Surrogate-model predictions

rutile germanium dioxide in P42/mnm, Sb-on-Ge substitution next to a Cu interstitial / ML-estimated DFT-HSE06 / binding energy (positive if they attract) (Sb_Ge(+1) + Cu_i(0) → Sb_Ge–Cu_i(+1)): 0.21 eV
2H-tungsten disulfide, Ba-on-W substitution next to a Sn-on-W substitution / ML-estimated DFT-HSE06 / binding energy (positive if they attract) (Ba_W(0) + Sn_W(0) → Ba_W–Sn_W(0)): 0.93 eV
zinc-blende GaSb in F-43m, Cl on Sb's site next to interstitial N / ML-DFT-HSE06 / binding energy (positive if they attract) (Cl_Sb(0) + N_i(-1) → Cl_Sb–N_i(-1)): 0.95 eV
wurtzite GaN in P63mc, B on Ga's site next to Te on N's site / estimated DFT-HSE06 / binding energy (positive if they attract) (Fermi level at mid-gap): 1.21 eV
beta-gallium oxide, S-on-O substitution next to interstitial O / ML-DFT-HSE06 / binding energy (positive if they attract) (S_O(0) + O_i(0) → S_O–O_i(0)): 0.58 eV
monoclinic ordered Hf0.5Zr0.5O2 in Pc, Si-on-Zr substitution next to a Fe interstitial, alloy in an ordered configuration / ML-predicted DFT-HSE06 / binding energy (positive if they attract) (between neutral defects): 0.91 eV
periclase (magnesium oxide), Sc-on-Mg substitution next to a Zr-on-Mg substitution / ML-estimated DFT-HSE06 / binding energy (positive if they attract) (between neutral defects): 0.58 eV
4H-silicon carbide in P63mc, Be-on-Si substitution next to a Mn-on-Si substitution / ML-estimated DFT-HSE06 / binding energy (positive if they attract) (Fermi level at mid-gap): 0.54 eV
2H-molybdenum disulfide, Ga-on-Mo substitution next to a Sb-on-Mo substitution / ML-DFT-HSE06 / binding energy (positive if they attract) (Fermi level at the conduction band's bottom): -1.03 eV
monoclinic InGaZnO4 (IGZO) in P2/m, Ga on the Zn site next to a Cr interstitial, alloy in an ordered configuration / estimated DFT-HSE06 / binding energy (positive if they attract) (Fermi level at mid-gap): -0.85 eV
α-quartz silica, O-site vacancy next to interstitial Si / ML-DFT-HSE06 / binding energy (positive if they attract) (v_O(0) + Si_i(+1) → v_O–Si_i(+1)): 2.56 eV
diamond cubic silicon in Fd-3m, Be interstitial next to a Co interstitial / ML-predicted DFT-HSE06 / binding energy (positive if they attract) (Fermi level at mid-gap): 0.59 eV
bixbyite In2O3 in Ia-3, As on O's site next to Mo on In's site / ML-DFT-HSE06 / binding energy (positive if they attract) (As_O(+5) + Mo_In(+3) → As_O–Mo_In(+8)): -3.62 eV
anatase titanium dioxide, Si-on-O substitution next to a Cr interstitial / ML-DFT-HSE06 / binding energy (positive if they attract) (Si_O(-1) + Cr_i(+1) → Si_O–Cr_i(0)): 1.06 eV
polar orthorhombic hafnium oxide in Pca21, Br-on-O substitution next to a Cr interstitial / ML-estimated DFT-HSE06 / binding energy (positive if they attract) (Fermi level at the conduction band's bottom): 0.52 eV
beta-silicon nitride in P63/m, B-on-Si substitution next to a Se-on-N substitution / estimated DFT-HSE06 / binding energy (positive if they attract) (Fermi level at the conduction band's bottom): 0.19 eV
hexagonal lanthanum oxide, C-on-O substitution next to a Si-on-O substitution / ML-DFT-HSE06 / binding energy (positive if they attract) (C_O(+4) + Si_O(+2) → C_O–Si_O(+6)): 1.5 eV
2H-aluminum nitride, Sc-on-Al substitution next to a Te-on-N substitution / ML-estimated DFT-HSE06 / binding energy (positive if they attract) (Sc_Al(0) + Te_N(-1) → Sc_Al–Te_N(-1)): 0.6 eV
ZB gallium arsenide, As on the Ga site next to a Sc-on-Ga substitution / estimated DFT-HSE06 / binding energy (positive if they attract) (As_Ga(+1) + Sc_Ga(0) → As_Ga–Sc_Ga(+1)): 0.05 eV
zinc-blende aluminum arsenide, S-on-As substitution next to a Cu interstitial / ML-DFT-HSE06 / binding energy (positive if they attract) (Fermi level at the conduction band's bottom): 0.82 eV
monoclinic zirconia, I-on-O substitution next to a Fe interstitial / estimated DFT-HSE06 / binding energy (positive if they attract) (I_O(+1) + Fe_i(+3) → I_O–Fe_i(+4)): -0.3 eV
alpha-alumina, Li-on-Al substitution next to a Se-on-O substitution / ML-DFT-HSE06 / binding energy (positive if they attract) (Fermi level at mid-gap): 0.39 eV
cuprite (cuprous oxide), Ni-on-Cu substitution next to a Co interstitial / ML-estimated DFT-HSE06 / binding energy (positive if they attract) (Fermi level at mid-gap): 0.51 eV
HfSiO4 in I41/amd, B on Si's site next to P on Hf's site / ML-estimated DFT-HSE06 / binding energy (positive if they attract) (B_Si(-1) + P_Hf(-3) → B_Si–P_Hf(-4)): -0.63 eV
alpha-germanium, substitutional Ga atom next to a Be interstitial / surrogate DFT-HSE06 / binding energy (positive if they attract) (Ga_Ge(-1) + Be_i(0) → Ga_Ge–Be_i(-1)): 0.24 eV
CuAu-I ordered In0.5Ga0.5As in P-4m2, Re-on-Ga substitution next to a Ta-on-In substitution, alloy in an ordered configuration / ML-predicted DFT-HSE06 / binding energy (positive if they attract) (Re_Ga(+1) + Ta_In(+1) → Re_Ga–Ta_In(+2)): 0.13 eV
hexagonal boron nitride, C-on-B substitution next to a Li-on-B substitution / ML-predicted DFT-HSE06 / binding energy (positive if they attract) (Fermi level at the conduction band's bottom): 0.7 eV
zinc-blende GaP in F-43m, interstitial C next to interstitial Cl / estimated DFT-HSE06 / binding energy (positive if they attract) (Fermi level at mid-gap): 1.45 eV
cubic BAs in F-43m, Sn on B's site next to a vacancy of B / estimated DFT-HSE06 / binding energy (positive if they attract) (Fermi level at mid-gap): 1.3 eV
zinc-blende cadmium telluride, Al-on-Cd substitution next to a Sc-on-Cd substitution / ML-DFT-HSE06 / binding energy (positive if they attract) (between neutral defects): -0.23 eV
cubic zinc sulfide, C interstitial next to a Li interstitial / surrogate DFT-HSE06 / binding energy (positive if they attract) (C_i(+1) + Li_i(+1) → C_i–Li_i(+2)): -0.01 eV
zinc-blende Si0.5Ge0.5, In-on-Si substitution next to a Pt-on-Si substitution, alloy in an ordered configuration / ML-predicted DFT-HSE06 / binding energy (positive if they attract) (In_Si(-1) + Pt_Si(0) → In_Si–Pt_Si(-1)): 0.11 eV